Properties predicted by machine learning for real and hypothetical materials (not simulated directly)

ML-HSE run on WBa2Te4O12 in C2/c finished: estimated energy band gap = 3.5 eV
ML-HSE run on La4AgAs3 in Pm-3m finished: estimated energy band gap = 0.0 eV
ML-HSE run on Ba6Si2N in P21/c finished: estimated energy band gap = 0.0 eV
ML-HSE run on MnNbTe4 in P2/m finished: estimated energy band gap = 0.0 eV
ML-HSE run on PuMgAg2Se2Te2 in C2 finished: estimated energy band gap = 0.6 eV
ML-HSE run on AlGaBi2O6 in P21/c finished: estimated energy band gap = 3.7 eV
ML-HSE run on NiBiZnSbO6 in Pc finished: estimated energy band gap = 4.0 eV
ML-QSGW run on Ga4As3N in P-43m finished: estimated energy band gap = 0.4 eV